# Values estimated by a neural network for materials that may not exist (not first-principles results)

Compound & Space group & Method & Reflectance (450 nm) [%] \\
\hline
Ti$_{4}$Zn$_{3}$SiRh$_{4}$ & P6$_{3}$/mmc, hexagonal & ML-r²SCAN & 55 \\
SrMg$_{2}$ZnIn$_{3}$Ag$_{3}$ & Pmmn, orthorhombic & ML-r²SCAN & 68 \\
V$_{11}$Co$_{5}$Cu$_{2}$Sb$_{2}$Rh$_{2}$ & F$\bar{4}$3m, cubic & ML-r²SCAN & 59 \\
Ga$_{2}$Cu$_{2}$Co & Immm, orthorhombic & ML-r²SCAN & 55 \\
Y₄AsNSe₂ & P2/m, #10 & ML-r²SCAN+rVV10 & 24 \\
LaPdIn4 & Cmcm & ML-r²SCAN & 60 \\
Li4Rh2La3 & P-3m1 & ML-r²SCAN & 49 \\
Ga5Si & Cm & ML-r²SCAN & 84 \\
Cu$_{12}$SiGe$_{3}$As$_{2}$ & P4/m, tetragonal & ML-r²SCAN & 52 \\
Hf$_{2}$Zn$_{3}$Ni & P4mm, tetragonal & ML-r²SCAN & 50 \\
Mo$_{3}$SnC & Pm$\bar{3}$m, cubic & ML-r²SCAN & 54 \\
CuPdTa$_{3}$ & P2$_{1}$/m, monoclinic & ML-r²SCAN & 53 \\
YPt$_{2}$Bi$_{3}$ & P6/mmm, hexagonal & ML-r²SCAN & 54 \\
ScCuCa & P$\bar{6}$2m, hexagonal & ML-r²SCAN & 46 \\
Ba$_{3}$Pd$_{3}$Ge & Cmcm, orthorhombic & ML-r²SCAN & 41 \\
Ba$_{2}$Ag$_{2}$Sn$_{3}$ & Cmcm, orthorhombic & ML-r²SCAN & 49 \\